TiFe on GaN(10-10) by ML-r²SCAN with HSE06 band edges (remark: this method failed a lab check) -> barrier height ΦBp 2.5 eV
Pt2Ge in contact with Si(110) by ML-r²SCAN with HSE06 band edges (remark: this method failed a lab check) -> barrier height ΦBp 0.5 eV
IrSn in contact with Si(100), with segregated B by ML-r²SCAN with HSE06 band edges (remark: this method failed a lab check) -> barrier height ΦBp 0.4 eV
WC in contact with GaAs(100) by ML-r²SCAN with HSE06 band edges (remark: this method failed a lab check) -> barrier height ΦBp 0.7 eV
Ni on Ge(110) by ML-r²SCAN with HSE06 band edges (remark: this method failed a lab check) -> barrier height ΦBp 0.1 eV
V3Si in contact with AlGaN2(000-1) by ML-r²SCAN with HSE06 band edges (remark: this method failed a lab check) -> barrier height ΦBp 2.6 eV
RhTe2 in contact with AlN(000-1) by ML-r²SCAN with HSE06 band edges (remark: this method failed a lab check) -> barrier height ΦBp 1.7 eV
NbH2 in contact with InAlAs2(001) by ML-r²SCAN with HSE06 band edges (remark: this method failed a lab check) -> barrier height ΦBp 0.9 eV
MnSi on GaAs(110) by ML-r²SCAN with HSE06 band edges (remark: this method failed a lab check) -> barrier height ΦBp 0.7 eV
TiCu in contact with Ga2AsSb(001) by ML-r²SCAN with HSE06 band edges (remark: this method failed a lab check) -> barrier height ΦBp 0.3 eV
ZrMo2 in contact with GaSb(100) by ML-r²SCAN with HSE06 band edges (remark: this method failed a lab check) -> barrier height ΦBp 0.2 eV
LaGe on β-Ga2O3(100) by ML-r²SCAN with HSE06 band edges (remark: this method failed a lab check) -> barrier height ΦBp 4.2 eV
WN in contact with AlN(0001) by ML-r²SCAN with HSE06 band edges (remark: this method failed a lab check) -> barrier height ΦBp 3.1 eV
Pd2As in contact with ZnO(0001) by ML-r²SCAN with HSE06 band edges (remark: this method failed a lab check) -> barrier height ΦBp 2.4 eV
TiB on Si(111), with segregated As by ML-r²SCAN with HSE06 band edges (remark: this method failed a lab check) -> barrier height ΦBp 0.7 eV
Li in contact with ZnO(0001) by ML-r²SCAN with HSE06 band edges (remark: this method failed a lab check) -> barrier height ΦBp 2.9 eV